- Be4AsPI2 [#121]: ML-G0W0 with spin-orbit coupling estimated band gap 3.0 eV
- SnCr4Se8 [#166]: ML-HSE06 estimated band gap 0.0 eV
- KLiLuTaO5 [#129]: ML-DD-RSH-CAM with spin-orbit coupling estimated band gap 6.9 eV
- SrSnS2 [#26]: ML-HSE06 estimated band gap 1.0 eV
- ZnNdGa3O7 [P21]: ML-HSE06 (remark: 4f levels left out) estimated band gap 4.3 eV
- Ba3Sb2As2P2 [#1]: ML-HSE06 estimated band gap 0.6 eV
- CdSi2Ag4HgS4O4 [Cm]: ML-GW (G0W0 from HSE06) estimated band gap 2.2 eV
- BaAl(BO3)F2 [#190]: ML-HSE06 estimated band gap 8.4 eV
- Lu2PuSnS6 [Pmc21]: ML-HSE06 estimated band gap 0.4 eV
- Sr2La2MgTi3O12 [#1]: ML-HSE06 estimated band gap 3.8 eV
- Sc2NpO6 [P321]: ML-DD-r²SCANH with spin-orbit coupling estimated band gap 4.1 eV
- SrCaN [#12]: ML-HSE06 estimated band gap 0.0 eV
- BiB3O6 [#5]: ML-GW (G0W0 from r²SCAN) estimated band gap 6.3 eV
- SnPd3Au2 [#65]: ML-HSE06 estimated band gap 0.0 eV
- YLu7Br24 [P21]: ML-HSE06 estimated band gap 4.9 eV
- Zn2CaWO6 [#148]: ML-HSE06 estimated band gap 4.3 eV
- ordered AlSi1.25Ge3.75Pd2 [#55]: ML-HSE06 estimated band gap 0.0 eV
- EuCoAsN [#156]: ML-HSE06 estimated band gap 0.0 eV
- Th5Al6 [#65]: ML-HSE06 estimated band gap 0.0 eV
- CuAsF7 [#74]: ML-HSE06 estimated band gap 5.0 eV
- Y7Rh2Se2 [Imm2]: ML-HSE06 estimated band gap 0.0 eV
- Si4H10ONBr [P21/c]: ML-HSE06 estimated band gap 6.2 eV
- ordered RbBa0.5Sr0.5DyTeO6 [#82]: ML-HSE06 (remark: 4f levels left out) estimated band gap 4.7 eV
- BaSn3S4 [#11]: ML-HSE06 estimated band gap 1.5 eV
- Sr3Gd6TeS14 [#18]: ML-GW (G0W0 from HSE06) estimated band gap 2.1 eV
- Sn7Se12S2 [C2]: ML-HSE06 estimated band gap 1.2 eV
- CaGeAs [#63]: ML-HSE06 estimated band gap 0.0 eV
- TlV3Cd7BiP3O25 [#148]: ML-HSE06 estimated band gap 3.4 eV
- Cs3Ra2SnAu3S7 [C2/m]: ML-HSE06 estimated band gap 2.9 eV
- SrSb2As [#12]: ML-HSE06 estimated band gap 0.0 eV
- ordered RbTmMg0.4Zn0.6Se3 [#20]: ML-HSE06 (remark: 4f levels left out) estimated band gap 2.7 eV
- HgBeSe2 [#122]: ML-GW (G0W0 from r²SCAN) estimated band gap 2.1 eV